Sn2LiNaP3N7 (space group Ima2), at a temperature of 300 K by ML-DFT (r2SCAN) => κ_lat without phonon-isotope scattering 5.6 W m-1 K-1
La8GeBi3Te4 (space group R-3m) by ML-r2SCAN+rVV10 => predicted electronic band gap 0.00 eV
BiPd2Te3 (space group P-3m1), (01-13) surface by ML-DFT (r2SCAN) => adsorption energy of H2O calculated with the r²SCAN functional -0.29 eV
(100) Hf3Ge7Bi2Sb2O26 surface (space group P1) by ML-DFT (r2SCAN) => surface energy σ 0.77 J/m2